Neural-network predictions for real and hypothetical materials (not simulated directly)

HfCu8 (#139) / ML-r2SCAN meta-GGA / reflectance at 633 nm: 61 %
SrMnRhGe2 (#119) / ML-r2SCAN meta-GGA / reflectance at 633 nm: 46 %